Machine-learning estimates, not calculations

| Compound | Theory | Remark | Separation work [J/m^2] |
|---|---|---|---|
| TiGa3(001)/MgTiO3(01-12) interface | ML-predicted r2SCAN+rVV10 | this method failed a lab check: work of separation | 2 |
| MgAs4(100)/Cu2WS4(001) interface | ML-predicted r2SCAN+rVV10 | - | 0.2 |
| P63/mmc Mg(10-10) on Fm-3m ScAs(100) | ML-predicted r2SCAN+rVV10 | - | 1.1 |
| Pm-3m YPt3(110) on Pm-3m LiTl(100) | ML-predicted r2SCAN+rVV10 | - | 3 |